Rough figures, taken from calculations and perturbed at random

Compound, Symmetry, System, Method, Remark, Result
2H-WSe2, P63/mmc, complex of a vacancy on the W sublattice and a vacancy left by a missing W atom at nearest-neighbour separation, approximate HSE06, -, binding energy in the neutral charge state 2.7 eV
monoclinic HfO2, -, single Ta atom replacing Hf immediately neighbouring a single La atom replacing Hf, approximate HSE06, -, charge-neutral pair binding energy 3.8 eV
wurtzite GaN, -, complex of C replacing a Ga atom and Li on the Ga site, approximate HSE06, -, charge-conserving binding energy for C_Ga(+1) + Li_Ga(0) → C_Ga–Li_Ga(+1) 1.81 eV
α-quartz SiO2, -, V_Si defect immediately neighbouring substitutional Sn on the Si site, approximate HSE06, Sn_Si–v_Si(-4) may not be converged; Sn_Si–v_Si can rearrange into a lower defect; v_Si(-4) may not be converged, charge-conserving binding energy for Sn_Si(0) + v_Si(-4) → Sn_Si–v_Si(-4) 2.13 eV
β-Ga2O3, C2/m, Zr on Ga's site next to a vacancy of Ga, approximate HSE06, Zr_Ga–v_Ga can rearrange into a lower defect; v_Ga can rearrange into a lower defect, E_B (neutral) 3.23 eV
cubic Sc2O3, Ia-3, F_O-V_O pair, approximate HSE06, -, neutral complex dissociation energy -0.1 eV
hexagonal La2O3, -, Y at a La site paired with Y substituting for La, approximate HSE06, a level of Y_La(-1) may be missing, binding energy (positive if they attract) (Y_La(-1) + Y_La(0) → Y_La–Y_La(-1)) 0.13 eV
2H-MoS2, P63/mmc, nearest-neighbour pair of W substituting for Mo and the Se_S substitutional defect, approximate HSE06, -, binding energy (Fermi level at the valence band's top) -0.21 eV
Si2N2O, Cmc21, B on the Si sublattice as a nearest neighbour of the P_Si substitutional defect, approximate HSE06, some electrons of B_Si–P_Si(-4) may be the host's own; B_Si–P_Si(-4) may not be converged; the host may rearrange around B_Si–P_Si(-4); some electrons of P_Si(-3) may be the host's own, equilibrium binding energy at the conduction band's bottom -1.02 eV
β-Si3N4, -, O_N substitutional defect and substitutional Al on the Si site on neighbouring sites, approximate HSE06, -, binding energy (positive if they attract) (Al_Si(-1) + O_N(+1) → Al_Si–O_N(0)) 1.12 eV
"hafnon, HfSiO4", -, single Ti atom replacing Hf next to a single Y atom replacing Hf, approximate HSE06, -, binding energy with the Fermi level at mid-gap 0.15 eV
"Hf0.5Zr0.5O2 in hafnia's polar orthorhombic form, with Hf and Zr in alternate (001) planes", -, complex of a Ta atom occupying a Hf site and substitutional Y on the Zr sublattice, approximate HSE06, some electrons of Ta_Hf–Y_Zr(-3) may be the host's own, energy gain upon Ta_Hf(-2) + Y_Zr(-1) → Ta_Hf–Y_Zr(-3) 0.33 eV